Estimates for ideal, clean interfaces

## hexagonal CoSn(0001) on cubic Mo(111)
ML-r2SCAN+rVV10 results
work of separation: 4.44 J/m²

## Al(111)/Si-terminated V₃Si(111) interface
ML-r2SCAN+rVV10 results
remark: this method has passed no lab check, and failed one on pairs that react
work of separation: 2.83 J/m²

## Pmmn RuB2(110) on Pbcn V2C(010)
ML-r2SCAN+rVV10 results
work of separation: 4.59 J/m²

## cubic Au(110) on cubic HfN(100)
ML-r2SCAN+rVV10 results
work of separation: 2.37 J/m²

## tetragonal PbF₄(001) on tetragonal Ba₃TiS₅(001)
ML-r2SCAN+rVV10 results
work of separation: 2.4 J/m²

## orthorhombic Cr₃C₂(001) on cubic K₂SiF₆(111)
ML-r2SCAN+rVV10 results
remark: this method failed a lab check: work of separation
work of separation: 0.32 J/m²

## R-3m Sb(0001) on Fmmm Rb2P3(111)
ML-r2SCAN+rVV10 results
remark: this method failed a lab check: work of separation
work of separation: 0.38 J/m²

## monoclinic BiO₂(111) on rhombohedral Th₃N₄(0001)
ML-r2SCAN+rVV10 results
work of separation: 3.37 J/m²

## cubic Pd₁₃Te₃(100) on cubic PbTiO₃(100)
ML-r2SCAN+rVV10 results
remark: this method failed a lab check: work of separation
work of separation: 1.27 J/m²

## Cu₃Au(111)/BaWO₄(001) interface
ML-r2SCAN+rVV10 results
remark: this method failed a lab check: a work of adhesion's change between two substrates
work of separation: 0.58 J/m²

## monoclinic ZrTe₃(001) on cubic NaF(100)
ML-r2SCAN+rVV10 results
remark: this method failed a lab check: work of separation
work of separation: 0.19 J/m²

## SiC(110) (F4̄3m) on rhombohedral Bi₂GeTe₄(0001)
ML-r2SCAN+rVV10 results
work of separation: 0.69 J/m²

## trigonal La₂O₃(0001) on rhombohedral NdAlO₃(0001)
ML-r2SCAN+rVV10 results
work of separation: 1.5 J/m²

## cubic Nb₃Au(110) on cubic Ir(111)
ML-r2SCAN+rVV10 results
work of separation: 5.87 J/m²

## tetragonal Pd₄S(110) on tetragonal K₂PdCl₄(100)
ML-r2SCAN+rVV10 results
remark: this method failed a lab check: work of separation
work of separation: 0.88 J/m²

## cubic ScPt₃(111) on hexagonal LiNbO₂(0001)
ML-r2SCAN+rVV10 results
remark: this method failed a lab check: work of separation
work of separation: 1.54 J/m²